Properties predicted by machine learning for materials that may not exist.

P-3m1 MgAl2C2(10-11) on Fd-3m Si(110)
functional: ML-r2SCAN+rVV10 with HSE06 band edges
valence offset (film less substrate): -0.12 eV

CaCN₂(011̄2) (R3̄m)/BaTiSi₃O₉(112̄0) (P6̄c2) heterojunction
functional: ML-r2SCAN+rVV10 with HSE06 band edges
valence offset (film less substrate): 2.38 eV

P2/c ScNbO4(110) on F-43m InSb(110)
functional: ML-r2SCAN+rVV10 with HSE06 band edges
valence offset (film less substrate): -3.79 eV

LiBr(100) (Fm3̄m)/Ba₂ZnO₃(001) (C2/c) heterojunction, lattice match 2
functional: ML-r2SCAN+rVV10 with HSE06 band edges
valence offset (film less substrate): -0.47 eV